Crystal & Method & Remark & Ideal work of separation (W$_{sep}$) [J m⁻²] \\
\hline
Ni(001) on Ta-ended Ta2B(001) (CuAl2 structure) & ML-r2SCAN+rVV10 & this method failed a lab check & 5.6 \\
CuAu(101)/LaB$_6$(111) interface & ML-r2SCAN+rVV10 & this method failed a lab check & 1.8 \\
Pd(111)/MoSi$_2$(110) interface & ML-r2SCAN+rVV10 & this method failed a lab check & 4.4 \\
Fe(110)/B$_2$O$_3$(01$\bar{1}$1) interface & ML-r2SCAN+rVV10 & this method failed a lab check & 0.7 \\
Au(111)/B-terminated ScB$_2$(11$\bar{2}$1) interface & ML-r2SCAN+rVV10 & this method failed a lab check & 2.8 \\
V(110)/SnO$_2$(101) interface & ML-r2SCAN+rVV10 & this method failed a lab check & 4.9 \\
Ca(111)/Li-terminated LiAlO$_2$(101) interface & ML-r2SCAN+rVV10 & this method failed a lab check & 0.9 \\
Ta(110)/VSi-terminated V$_3$Si(001) interface & ML-r2SCAN+rVV10 & this method failed a lab check & 4.8 \\
Na(110)/HfC(001) interface & ML-r2SCAN+rVV10 & this method failed a lab check & 0.9 \\
TiN(001) on LiCl(110) (rock salt structure) & ML-r2SCAN+rVV10 & this method failed a lab check & 0.5 \\
CoAl(110)/VC(110) interface & ML-r2SCAN+rVV10 & this method failed a lab check & 4.3 \\
Al(001)/baddeleyite-structured ZrO$_2$($\bar{1}$11) interface & ML-r2SCAN+rVV10 & this method failed a lab check & 1.1 \\